Estimates, from a fitted model

# ML-estimated band-gap energy [electron volts]; ML-estimated thermal conductivity λ [W/(m K)]; ML-estimated bulk modulus K [GPa]
Dy4Zr3O12, 5.02 2.10 170
TbScSe3 [Pnma], 1.25 1.25 69
Zn0.96Cd0.04GeN2 [Pna21], 3.05 23.0 180
Sr2Li2Ga8Se15, 2.73 0.85 37
Al0.96Bi0.04CuSe2, 2.50 2.56 73
Li0.98Te0.02Nb3Cr4O12, 1.00 3.01 170
Al0.33In0.67As, 1.15 6.3 65
Na0.5Ge0.6Sn0.4Pb1.75S4, 1.90 0.52 32